Estimates, from a fitted model

For each compound: ML-estimated band gap [eV]; ML-estimated room-temperature thermal conductivity [W/mK]; ML-estimated formation enthalpy [eV/atom]
Zn(CrO3)2 1.3 3.12 -1.79
YAg3As2S8 1.9 0.484 -0.52
NaTa3Bi4O12 (sodium tantalum bismuth oxide) 3.4 1.24 -2.18
Cd0.29Hg0.71Se (cadmium mercury selenide) 0.49 0.97 -0.35
Pb0.9Ge0.1O 2.5 1.26 -1.23
Cd0.4Hg1.6PCl2 2.5 0.56 -0.67
K2HgSi3Se8 2.5 0.59 -0.79
Bi3.59La0.41Ti3O12 (bismuth lanthanum titanium oxide) 3.6 1.11 -2.38
La4Ge3Se6O6 2.5 1.53 -2.26
HoPCSe3O2 2.8 2.10 -1.32
Cu2Zn0.6Cd0.4SnS4 1.4 2.87 -0.56
CeGa3Ge2S10 2.6 1.17 -1.00
Zr3Cl8 1.2 3.76 -1.98
Cs2Se (cesium selenide) (Fm-3m) 3.1 0.83 -1.31
Sr2MgP2 (strontium magnesium phosphide) 1.9 2.09 -1.18
Tb4Ge3S6O6 3.3 2.08 -2.30
RbInTi3O8 (rubidium indium titanium oxide) 3.3 2.06 -2.89
Ba3Fe2Ge3O12 2.9 2.88 -2.38
BeAg2GeTe4 1.0 1.08 -0.17
Sr0.05Pb0.95Se (strontium lead selenide) 0.30 1.42 -0.56
BaZnSeO 3.3 2.01 -2.03
Ga1.57Cu0.43S2.7 (gallium copper sulfide) 2.5 3.17 -0.87
Ba2SmGa5Hg2Te13 1.2 0.426 -0.80
Pbcn Hf3Gd2(PS4)4 2.4 1.42 -1.25
EuSc2Sb2S7 1.2 0.92 -1.44
P212121 CuNi0.94Co0.06SbS3 1.0 1.24 -0.39
Sr2GaNbS4.5O1.5 2.1 1.17 -1.95
AlAs0.2P0.8 2.3 23.9 -0.78
CuSbS1.9Se0.1 1.4 1.25 -0.32
Mn1.56Co0.44FeSbO6 1.6 3.95 -1.79
Cu0.665Ga0.635Sn0.036Ge0.324S2 2.2 1.95 -0.66
K2TiAg2S4 (potassium titanium silver sulfide) 2.3 0.83 -1.09